Estimates for ideal, clean interfaces

* monoclinic Nb₆C₅(021)/face-centered cubic Al(110): ML-estimated r2SCAN+rVV10 separation work 2.93 J/m²